Estimates from a network trained on simulations (not first-principles results).

At the ML-r2SCAN level, Cu$_3$GeSe$_2$S$_2$ (C2, #5) shows an absorption of a small sphere in water (400 to 700 nm) of 9.5 μm²/μm³.
At the ML-r2SCAN+rVV10 with HSE06 band edges level, As on Be's site in Be15MnS16 (I-43m) (in the growth that favours it most) (remark: further charges may be stable) shows a formation energy with Fermi level at valence band top (charge -1) of 5.38 eV.
According to ML-r2SCAN, ThRhGa (P-62m) has a density of 11.0 g/cm³.
At the ML-r2SCAN level, PrV3O9 (P21/m) shows an ionic permittivity of 8.4.
At the ML-r2SCAN with HSE06 band edges level, the GaP(110)/Sc$_3$RuC$_4$ interface (remark: this method failed a lab check) shows a hole barrier of 1.18 eV.
At the ML-r2SCAN level, Ga$_2$Si$_2$Sn$_4$O$_{15}$ (P6$_3$/mmc, #194) shows an electron Frohlich coupling of 1.59.
According to ML-r2SCAN+rVV10, Tl$_4$GdSbCl$_{12}$ (P4/mmm, #123) has a hole mass (along c) of 2.38 m_e.
At the ML-r2SCAN level, Ca8Au3As2 (Cmmm) shows a states at Fermi level of 0.421 per eV per atom.
According to ML-r2SCAN+rVV10 shifted to the HSE06 gap, Rb$_4$Ce$_3$BiS$_8$ (R-3m, #166) has a refractive index at 589 nm (along c) of 2.02.
At the ML-r2SCAN+rVV10 level, Te$_8$H$_{12}$MnN$_{10}$O$_2$ (P2, #3) shows a mean sound speed of 1.82 km/s.
According to ML-r2SCAN, Y$_2$MgMo$_3$Si$_4$ (P-4m2, #115) has an absorption of a small sphere in water (400 to 700 nm) of 12.8 μm²/μm³.
At the ML-r2SCAN+U level, Th$_3$Mn$_2$NiMo$_9$S$_{12}$O$_{24}$ (I4$_1$/a, #88) shows a hole density of states mass of 6.1 m_e.